Rough figures, taken from calculations and perturbed at random.

Entry for gold hopping between interstitial positions in rhombohedral yttrium oxide fluoride (R-3m, rhombohedral, rhombohedral, q=-1) (remark: In r2SCAN a form with the displaced host atom further from the guest, or the host further rearranged, lies up to 0.4 eV below the lowest compact form): approximate r²SCAN migration energy in the (0 0 1) plane = about 0.46 eV.
For N on P's site next to O on P's site in zinc-blende InP (F-43m), the approximate HSE06 pair binding energy for EF at midgap (positive means attraction) is about 0.2 eV.
Here the E(impurity at interface) − E(impurity in bulk Ge) for Cu as an interstitial at the interface of Ge on Si(110) (1.59×10¹⁴ per cm²) (remark: another sort of site lies lower) is given by approximate r²SCAN as -0.38 eV.
Density functional theory with approximate r²SCAN+rVV10 with HSE06 band edges puts the VBO (GaS − WS2) for a vertical WS2/GaS heterostructure of monolayers (remark: this method failed a lab check: barrier for holes) at about -0.5 eV.
With the approximate r²SCAN+rVV10 functional, the ideal work of separation for P63/mmc WSe2(0001) on F-43m BP(111)B works out to about 0.2 J m-2.
With approximate HSE06, the metastable (2+/3+) defect level below the bottom of the conduction band for the S_O–Ga_i complex in β-gallia (C2/m, monoclinic) (remark: S_O–Ga_i(+3) may not be converged) is 0.57 eV.
The energy barrier for three-dimensional migration for sodium hopping between interstitial positions in tetragonal strontium titanium oxide (I4/mcm, tetragonal, tetragonal, q=+1), according to approximate HSE06, is about 0.77 eV.
Q: What is the approximate r²SCAN metastable (1-/0) defect level above the top of the valence band for the N_O–N_O complex in orthorhombic disilicon dinitride oxide (Cmc21, orthorhombic)? A: about 2.0 eV.
For a system consisting of the Vac_O–H_i complex in rutile stannic oxide (P42/mnm, tetragonal) (remark: the atom fills the vacancy), the approximate HSE06 pair binding energy for neutral defects (positive means attraction) is about 0.62 eV.
The approximate r²SCAN (VASP, relaxed, spin orbit: False) functional places the electron SBH shift for In_Si at the a-Ni0.50Si0.50/Si contact (plane 3, site 1, 4 Si neighbours, sample 3) at 0.14 eV.
Going by approximate HSE06, the pair binding energy for EF at the VBM (positive means attraction) for the F_S–Re_Mo complex in 2H-molybdenum(IV) sulfide (remark: the donor level of Re_Mo is probably too deep) should be about -0.31 eV.
